Surrogate-model predictions (not simulated directly):

Q: What does ML-r2SCAN meta-GGA give for B2Ti in P6/mmm?
A: The resistivity times mean free path along worst axis is 25.1 ×10⁻¹⁶ Ω m².

Q: What does ML-r2SCAN meta-GGA give for AlPd2Si in P6_3/mmc?
A: The resistivity times mean free path along worst axis is 17.8 ×10⁻¹⁶ Ω m².

Task: estimate the ML-r2SCAN+rVV10 result for Cr3MoTe8 in R-3m.
Answer: resistivity times mean free path along worst axis 73 ×10⁻¹⁶ Ω m²

Q: What does ML-r2SCAN meta-GGA give for Mn2Ru3Au2 in P21/c?
A: The resistivity times mean free path along worst axis is 33.3 ×10⁻¹⁶ Ω m².

Q: What does ML-r2SCAN meta-GGA give for GaLa4PtRe2 in R-3m?
A: The resistivity times mean free path along worst axis is 23.8 ×10⁻¹⁶ Ω m².

Task: estimate the ML-r2SCAN meta-GGA result for Au6BIn4RuTi4 in I4/mmm.
Answer: resistivity times mean free path along worst axis 43.0 ×10⁻¹⁶ Ω m²

Task: estimate the ML-r2SCAN meta-GGA result for Ba2Ge9MgSrZn2 in P4/nmm.
Answer: resistivity times mean free path along worst axis 177 ×10⁻¹⁶ Ω m²

Task: estimate the ML-r2SCAN meta-GGA result for Ba2GaSn4Zn3 in P-4m2.
Answer: resistivity times mean free path along worst axis 221 ×10⁻¹⁶ Ω m²